Approximate values from a learned model for possibly hypothetical materials

Q: What does ML-HSE give for YInW2O8 (space group P2/c)?
A: The estimated electronic band gap is 2.76 eV.